ZnCd2HgSe4 in No. 31 by ML-hybrid DFT (HSE06) -> high-frequency dielectric constant 6.68
SrF2·6H2O in No. 150 by ML-r2SCAN and r2SCAN+rVV10 -> high-frequency dielectric constant 2.13